{"compound": "RbOH·H2O", "space_group": "Cmc21, #36", "system": "Mg_Rb center, in the growth environment that most promotes this defect", "method": "ML-r²SCAN with HSE06 band edges", "remark": "further charges may be stable", "formation energy with the Fermi level at midgap [eV]": 1.6}
{"compound": "Sc2Pd3In3", "space_group": "R32, #155", "method": "ML-r2SCAN", "predicted electronic band gap [eV]": 0.0}
{"compound": "SrBiMnCoO6", "space_group": "R3, #146", "system": "at a temperature of 300 K", "method": "ML-r²SCAN+U", "kL (no isotope scattering) [W/(m K)]": 4}
{"compound": "FePdAs6", "space_group": "C2/m, #12", "method": "ML-r2SCAN", "shear modulus [GPa]": 77}
{"compound": "Rb6BaBr8", "space_group": "Fm-3m, #225", "method": "ML-HSE06", "predicted electronic band gap [eV]": 5.6}
{"compound": "K2NiPtSe4", "space_group": "P63/mmc, #194", "method": "ML-HSE06", "predicted electronic band gap [eV]": 1.5}
{"compound": "BePt2Se3", "space_group": "P2221, #17", "system": "carriers: both", "method": "ML-HSE06 with spin-orbit coupling where it matters, averaged at 300 K, over all directions", "direction-averaged hole mass from HSE06 [m0]": 0.8}
{"compound": "Ga4Cu7PdW", "space_group": "I4/mmm", "method": "ML-PBEsol with spin–orbit coupling", "intrinsic resistivity at 300 K [micro-ohm cm]": 21}
{"compound": "Mg3P2", "space_group": "Ia-3", "system": "(111) surface", "method": "ML-r²SCAN+rVV10", "valence band maximum below the vacuum level [eV]": 4.5}
{"compound": "Ra2Si3O8", "space_group": "C2/m", "method": "an ML model of a calculation of effective masses (r²SCAN on HSE06's structure, without spin-orbit coupling)", "avg. mh* [m0]": 3.1}
{"compound": "SbB2In3", "space_group": "P4/mmm", "method": "ML-r2SCAN", "plasma frequency [eV]": 6.3}
{"compound": "Nb5Si3/SiGe(110) contact", "method": "ML-r2SCAN", "interfacial energy [J/m^2]": 1.4}
{"compound": "Mg4Zn2Cd3Se3S6", "space_group": "P-1, #2", "method": "ML-r²SCAN+rVV10", "average electron effective mass [m0]": 0.23}
{"compound": "Ag2LiSbS4", "space_group": "I-42m, #121", "system": "neutral V_Ag center, silver-rich environment", "method": "ML-r²SCAN+rVV10", "defect formation energy [eV]": 0.9}
{"compound": "Ca3WO6", "space_group": "P21/c, #14", "system": "(10-1) facet, from the bulk band edges", "method": "ML-r2SCAN", "valence band maximum below the vacuum level [eV]": 6.6}
{"compound": "Hf3Pt3CuInSn2", "space_group": "Imm2, #44", "system": "(051) facet", "method": "ML-r2SCAN", "surface energy [J/m^2]": 1.9}